Surrogate-model predictions

ML-estimated HSE06 gives a complex of a substitutional silver impurity at the zirconium site and the sodium interstitial in monoclinic zirconium dioxide (remark: shallow levels aren't counted) an E(1-/0) - E_VBM of 1.47 eV.